At the ML-r2SCAN+rVV10 level, Cs₂BaTl₂P₄S₂₀ (P1̄) shows a bulk modulus of 16.0 GPa.
According to ML-r2SCAN, aluminum silicon boron oxide glass (Si/(Al+Si+B) = 0.2, B/(Al+Si+B) = 0.05) (remark: a learned potential made the glass) has a static dielectric constant of 7.27.
According to ML-r2SCAN+rVV10, amorphous Si43Zr42Al15 oxynitride with 50% N (remark: a learned potential made the glass) has a Young's modulus of 150 GPa.
At the ML-r2SCAN level, a Ta₃Mg gate electrode on a-ZrO₂ (remark: a learned potential made the glass) shows a unrelaxed work of separation of 2.51 J/m².
According to an ML model of a dielectric-dependent hybrid + spin-orbit coupling, KTa0.25Sb0.75O3/NaSbO3 on KNbO3(001) (remark: this method failed a lab check) has a hole barrier from the first layer into the second of 0.12 eV.
According to ML-r2SCAN, Mg₃₁NbBi₄₈ (Cm) has a bulk modulus of 36.8 GPa.
At the ML-r2SCAN level, LaCu₂ on Si(111), with segregated Cl shows an interface energy of -1.07 J/m².
According to ML-r2SCAN, LaMgIrSi₂ (I4̄m2) has an estimated band gap of 0.00 eV.
According to an ML model of a learned potential, SiTaON glass (19.9 at.% Si, 12.7 at.% Ta, 59.3 at.% O and 8.1 at.% N) has a density of 4.25 g/cm³.
According to ML-r2SCAN, Tb₂Fe₈GeB₄ (I4/mcm) has an energy of formation of -0.29 eV/atom.
At the ML-r2SCAN level, a (111)-oriented surface of SrSnC (Cmce) shows a work function of 3.19 eV.
At the ML-HSE06 level, Ga-site vanadium in ordered Ga₀.₇₅Al₀.₂₅P (I4̄2m) (remark: further charges may be stable) shows a transition level above valence band (0/-1) of 1.71 eV.
At the ML-RPBE level, a (001)-oriented surface of CaLa₃Rh₂ (C2/m) shows an adsorption energy of N by RPBE of -0.95 eV.
According to ML-r2SCAN+rVV10 with HSE06 band edges, Mg(0001)/orthorhombic perovskite-structured NaTaO₃(120) has an electron barrier of -0.29 eV.
At the ML-PBEsol level, Nb₂Co₃Ga (C222) shows an estimated band gap of 0.00 eV.
According to ML-r2SCAN+rVV10, AgAlSiS₄ (Imma) has a mean lattice thermal conductivity with one isotope of each element at 300 K by the Boltzmann equation in r2SCAN of 3.5 W/(m K).